Be1 Co1 Mg1 Pt3 Sr1 (C2/m) by ML-r2SCAN meta-GGA => volume 17.5 Å3/atom